Machine-learning estimates, not calculations

estimated HSE06 gives a nearest-neighbor pair of a Mn interstitial and an In atom occupying a Hf site in m-HfO2 (remark: shallow levels aren't counted) a +1/0 thermodynamic level (from VBM) of 3.05 eV.

ML-estimated HSE06 predicts that substitutional W on the Ca site as a nearest neighbour of Hf at a site normally held by Ca in CaF2 (Fm-3m) has a pair binding energy (Hf_Ca(+2) + W_Ca(0) → Hf_Ca–W_Ca(+2)) of 0.49 eV.

ML-predicted HSE06 gives Be on C's site next to N on C's site in 3C-SiC (F-43m) (remark: shallow levels aren't counted) a CBM-referenced depth of ε(+1/0) of 1.74 eV.

surrogate HSE06 predicts that Ti on Ga's site next to interstitial Fe in monoclinic Ga2O3 has a binding energy (positive if they attract) (between neutral defects) of 0.03 eV.

surrogate HSE06 predicts that the 1NN complex of the La-on-Ga substitution with one C atom in place of a host Ga atom in wurtzite GaN (P63mc) has a charge-neutral pair binding energy of 1.04 eV.

ML-predicted HSE06 gives the Hf-on-Ti substitution next to one O atom in place of a host Sr atom in tetragonal SrTiO3 (remark: shallow levels aren't counted) a position of the -1/-2 level above the VBM of 2.52 eV.

surrogate r2SCAN predicts that Pt interstitial [0] in zinc-blende BAs has a rate-limiting migration barrier of 1.15 eV.

ML-estimated HSE06 gives substitutional Se on the C sublattice beside Al on the C site in diamond an energy released by the reaction Al_C(-1) + Se_C(0) → Al_C–Se_C(-1) of -0.03 eV.